All results below come from a machine-learned surrogate that estimates what the named method would give; none is a calculation or measurement. Some random noise has been added.

In this work, the interfacial work of separation for Ni(111)/rutile-type RuO2(110) with 7.7e14 atoms/cm² of Cl between film and substrate (remark: this method has passed no lab check, and failed one on pairs that react) at the surrogate r2SCAN+rVV10 level is 0.4 J/m².
For Pt(111) bonded to fluorite-type CaF2(111) with 10.1 atoms/nm² of H in between (remark: this method failed a lab check: a work of adhesion's change between two substrates), the surrogate r2SCAN+rVV10 relaxed work of separation (cost per unit area of detaching the film, with the impurity on the more favourable face) is about 0.55 J/m².
In the case of the Mo(110)/bixbyite-type Sc2O3(110) junction incorporating Mg at 2.9 atoms per nm² (remark: not checked against measurements), the relaxed interfacial work of separation from surrogate r2SCAN is 1.24 J/m².
Within surrogate r2SCAN, the relaxed film-substrate work of separation for the Pd(001)/NbN(001) (rock salt structure) stack with 1/4 ML of H between the layers (remark: not checked against measurements) comes to about 2.0 J/m2.
Q: What is the surrogate r2SCAN+rVV10 relaxed separation energy per unit area for the Pd(111)/Ta2C(01-12) (anti-CdI2 structure) interface after the addition of 3.3 atoms/nm² of O (remark: this method has passed no lab check, and failed one on pairs that react)? A: 2.40 J/m2.
Here the relaxed interfacial work of separation for the Al3Sc(111)-on-anti-CdI2-type Ta2C(0001) interface carrying 2.8 C atoms per square nanometre (remark: this method has passed no lab check, and failed one on pairs that react) is given by surrogate r2SCAN+rVV10 as 3.9 J/m².
For the interface between AgMg(110) and MoB2(10-14) (rhombohedral MoB2 structure) containing 10.7 O atoms per square nanometre (remark: not checked against measurements), we find the surrogate r2SCAN relaxed interfacial work of separation to be about 2.0 J/m².
Note on the interface between NiAl(110) and Ti-ended TiB2(0001) (aluminium diboride structure) containing Si at 12.6 atoms per nm² (remark: not checked against measurements): relaxed work of separation (cost per unit area of detaching the film, with the impurity on the more favourable face) with surrogate r2SCAN is 2.52 J/m2.
System: Al(111) in contact with N-ended antiperovskite-type Ti3AlN(001) across an interface containing 3.0 O atoms per square nanometre (remark: this method has passed no lab check, and failed one on pairs that react); functional: surrogate r2SCAN+rVV10; relaxed work of adhesion: 1.4 J/m².
